Surrogate-model predictions

At the ML-predicted HSE06 level, the Lu_Hf-Lu_Hf pair in ferroelectric orthorhombic HfO2 shows a pair binding energy (Lu_Hf(0) + Lu_Hf(+1) → Lu_Hf–Lu_Hf(+1)) of 0.75 eV.
According to ML-predicted HSE06, substitutional lanthanum on the molybdenum sublattice paired with molybdenum at a sulfur site in bulk 2H-MoS2 (remark: shallow levels aren't counted) has a +2/+1 thermodynamic level (from VBM) of 0.07 eV.
At the ML-estimated r2SCAN level, La on interstitial sites, q = +3 in BN (zinc-blende) shows a diffusion barrier of 2.93 eV.
According to estimated HSE06, a nearest-neighbor pair of substitutional W on the Ga sublattice and substitutional Hf on the Ga sublattice in wurtzite GaN has a stabilization energy of the pair in Hf_Ga(+1) + W_Ga(+3) → Hf_Ga–W_Ga(+4) of -1.34 eV.
According to ML-HSE06, a Ge atom occupying a Ga site next to an O_i interstitial in zinc-blende GaP has a neutral complex dissociation energy of 0.08 eV.
According to surrogate HSE06, Ru migration by the interstitial mechanism in Y3Al5O12 (Ia-3d) (garnet, charge +2) has an energy barrier for diffusion (excluding formation) of 1.46 eV.
According to estimated HSE06, the 1NN complex of one Cr atom in an interstitial position with one Cr atom in an interstitial position in anatase TiO2 (remark: shallow levels aren't counted) has a transition level above valence band (+6/+5) of 1.7 eV.
According to surrogate r2SCAN, the Zr_Si–V_Si complex in CoSi2 (fluorite-type) has a migration enthalpy of 2.11 eV.
At the surrogate HSE06 level, a complex of substitutional N on the As sublattice and a Ni atom at an interstitial site in ZB GaAs (remark: shallow levels aren't counted) shows a ε(+1/0) − E_V of 0.09 eV.
At the estimated HSE06 level, P in place of one Si atom beside As in place of one O atom in α-quartz SiO2 shows a defect-pair binding energy for As_O(+1) + P_Si(+1) → As_O–P_Si(+2) of -0.44 eV.
At the ML-estimated HSE06 level, a single Ta atom replacing Si paired with the Ga-on-Si substitution at nearest-neighbour distance in β-Si3N4 (remark: shallow levels aren't counted) shows a location of ε(+1/0) above the valence band edge of 0.03 eV.
According to estimated HSE06, the Ta_La-Mn_i complex in hexagonal La2O3 has a binding energy at E_F = mid-gap of 0.44 eV.
According to ML-estimated HSE06, Mg on Zr's site next to interstitial Cr in HfZrO4 (Pc) (an ordered alloy) (remark: shallow levels aren't counted) has a ε(0/-1) above the valence band maximum of 3.42 eV.
At the ML-predicted HSE06 level, Sr on Al's site next to interstitial Li in wurtzite AlN shows a neutral-state association energy of 5.32 eV.
According to ML-HSE06, the Ge vacancy adjacent to the Bi_Ge substitutional defect in diamond-cubic Ge has a binding energy (positive if they attract) (between neutral defects) of 1.91 eV.
At the ML-HSE06 level, Ga at an Al site next to Sn at an Al site in sapphire (Al2O3) shows a complex binding energy, Ga_Al(-2) + Sn_Al(-1) → Ga_Al–Sn_Al(-3) of -0.22 eV.
At the ML-estimated HSE06 level, Ag occupying one Si site as a nearest neighbour of the H_i defect in hafnon, HfSiO4 (remark: shallow levels aren't counted) shows a transition level above valence band (0/-1) of 1.77 eV.
According to surrogate HSE06, Li at a site normally held by Y with a single O interstitial as its nearest neighbour in cubic Y2O3 (Ia-3) has a charge-conserving binding energy for Li_Y(0) + O_i(0) → Li_Y–O_i(0) of 1.66 eV.
At the ML-estimated HSE06 level, the Ge_Be-V_Be pair carrying total charge -2 in wurtzite BeO shows a hopping barrier for long-range diffusion of 2.29 eV.
At the surrogate HSE06 level, substitutional Ti on the Ga sublattice beside Na on the Ga site in monoclinic Ga2O3 shows a complex binding energy with E_F at mid-gap of 1.19 eV.
At the ML-estimated HSE06 level, migration of interstitial Ru in CdTe (F-43m) (zinc-blende, charge +1) shows an activation energy for migration of 0.75 eV.
At the surrogate HSE06 level, Lu at a site normally held by Si paired with Mg substituting for Zr at nearest-neighbour distance in zircon, ZrSiO4 (remark: shallow levels aren't counted) shows a E(-2/-3) − E_VBM of 2.25 eV.
According to ML-predicted HSE06, Sn on Al's site next to a vacancy of Al in rhombohedral perovskite LaAlO3 (remark: shallow levels aren't counted) has an energy of the +1/-2 transition above the valence band top of 1 eV.
At the ML-predicted HSE06 level, a substitutional vanadium dopant adjacent to interstitial copper in Si (remark: shallow levels aren't counted) shows a transition level ε(2+/+) measured from the VBM of 0.15 eV.
According to estimated HSE06, Fe on Ti's site next to Li on Ti's site in tetragonal SrTiO3 (I4/mcm) has a defect-pair binding energy for Fe_Ti(-1) + Li_Ti(-1) → Fe_Ti–Li_Ti(-2) of 0.11 eV.
According to estimated HSE06, a single As atom replacing C and P occupying one C site on neighbouring sites in 4H-SiC has a charge-neutral pair binding energy of -0.5 eV.
According to ML-estimated HSE06, interstitial Be with Mo at a site normally held by Ga as its nearest neighbour in zinc-blende GaSb (F-43m) (remark: shallow levels aren't counted) has a transition level above valence band (+2/+1) of 0.14 eV.
At the ML-estimated r2SCAN level, Co atom at an interstitial site [+3] in SnO (P4/nmm) (tetragonal) shows a hopping barrier for long-range diffusion of 1.06 eV.
At the ML-predicted HSE06 level, a Zn_Zr substitution next to a Zr_i interstitial in monoclinic ZrO2 (P21/c) (remark: shallow levels aren't counted) shows a CBM-referenced depth of ε(+3/+2) of 4.99 eV.
At the estimated HSE06 level, a S atom occupying a C site next to interstitial F in diamond (remark: shallow levels aren't counted) shows an energy of the +1/0 transition above the valence band top of 3.38 eV.
At the ML-HSE06 level, interstitial Cu and the Na_Zn substitutional defect side by side in B4 ZnO shows an energy gain upon Na_Zn(-1) + Cu_i(+1) → Na_Zn–Cu_i(0) of 0.87 eV.
According to ML-predicted HSE06, a Cr_i interstitial beside a Hf atom occupying a Ga site in CuAu-type InGaAs2 (an ordered alloy) has a stabilization energy of the pair in Hf_Ga(+1) + Cr_i(+1) + e⁻ → Hf_Ga–Cr_i(+1) of -0.01 eV.